# Surrogate-model predictions for known or invented materials (not simulated directly)

At the ML-HSE06 hybrid DFT level, CaHfNb2O8 (calcium hafnium niobium oxide) (C2/c, monoclinic) (remark: without LO-TO splitting) shows a top zone-centre optical mode of 865 cm-1.
At the ML model of a dielectric-dependent hybrid + spin-orbit coupling level, the Ba0.5Sr0.5TiO3/LaSc0.75Lu0.25O3 heterojunction, (001) orientation, at the in-plane lattice constant of LaAl0.25Sc0.75O3 (remark: this method failed a lab check) shows a CBM of LaSc0.75Lu0.25O3 relative to Ba0.5Sr0.5TiO3 of 2.86 eV.
According to ML-r2SCAN+rVV10 with HSE06 band edges, I4/mmm TiAl3(001) on a Fm-3m CaO(100) substrate (remark: this method failed a lab check) has a Φ_Bn of 1.15 eV.
At the ML-HSE06 hybrid DFT level, interstitial gallium (Ga_i) in CdGa2O4 (cadmium gallium oxide) (R-3m, rhombohedral) (remark: further charges may be stable) shows a (−/0) CTL above the VBM of 2.95 eV.
At the ML-r2SCAN meta-GGA level, the (110) surface of GaAl4 (I4/m) shows an E_vac − E_F of 4.18 eV.
According to ML-r2SCAN+rVV10, the (031) surface of GaLa4Sb5 (Imm2) (from the bulk band edges) has an ionisation energy of 4.08 eV.
At the ML-r2SCAN+rVV10 level, Tm2Zr2Pb4O15 (thulium zirconium lead oxide) (Pbcn, orthorhombic) shows a hole mass of 3.2 m0.
According to ML-PBE0, ErLaO3 (erbium lanthanum oxide) (P-1, triclinic) (remark: without LO-TO splitting) has a top zone-centre optical mode of 606 cm-1.
At the ML-r2SCAN meta-GGA level, a (110)-oriented intermetallic Fe5Rh4 surface (I4/mmm, tetragonal) shows an E_vac − E_F of 4.63 eV.
According to ML-r2SCAN+rVV10, Pnma Pt3Ge2(001) on R-3m LiCoO2(10-14) (remark: this method failed a lab check) has a work of interfacial separation of 1.35 J m⁻².
At the ML-r2SCAN+rVV10 with HSE06 band edges level, monolayer MoSSe (Se side down) on Hf(10-10) (remark: this method failed a lab check) shows a Φ_Bn of 0.87 eV.
According to ML-r2SCAN+rVV10 with HSE06 band edges, P6/mmm LaZn5(10-10) on a R-3m MgCN2(01-12) substrate (remark: this method failed a lab check) has a Φ_Bn of 1.94 eV.
At the ML-r2SCAN meta-GGA level, dilute-limit La incorporation in Mg (I4/mmm, tetragonal) shows a solution energy relative to the elemental solute of 0.27 eV.
According to ML-r2SCAN+rVV10 with HSE06 band edges, P42/mnm RuO2(100) on a P-3m1 SrMg2Sb2(0001) substrate (remark: this method failed a lab check) has a Φ_Bn of 1.08 eV.
At the ML-r2SCAN meta-GGA level, Li2Fe9(As4O13)2(As2O7)2 (P-1) shows a hole mass of 48 m0.
According to ML-r2SCAN meta-GGA, the neutral oxygen vacancy (VO) in CsIr2O6 (cesium iridium oxide) (Fd-3m, cubic) (O-rich conditions) has a formation energy of 1.43 eV.